Sr₂AlBiS₅ is known to have a room-temperature ML-estimated work function φ of 3.97 eV.